Estimated by a model fitted to DFT

compound, space group, case, theory, result
BeO, P63mc, "Au migration by the interstitial mechanism, wurtzite, charge +1", ML-predicted r2SCAN, hopping barrier for long-range diffusion 0.76 eV
GaSb, F-43m, "Cd_i with charge 0, zinc-blende", ML-r2SCAN, activation energy for migration 0.77 eV